# Estimates from a network trained on simulations for materials that may not exist

[an ML model of the study of adsorption in HSE06+D4 (starting from r2SCAN's structures)] cubic AlIr(110) slab in Pm-3m: ΔE_ads(CO) at the HSE06-D4 level = -2.36 eV
[ML-RPBE] cubic V6Ho3Ge3Te7(110) slab in I-43m: *COOH adsorption energy ΔE from RPBE = -1.52 eV
[ML-DFT-r2SCAN] hexagonal Ag2B(0001) slab in P63/mmc: r²SCAN adsorption energy of O = 1.81 eV
[ML-DFT-r2SCAN] TaPo2Te3 in Cmcm, (001) surface: r²SCAN adsorption energy of O = 0.92 eV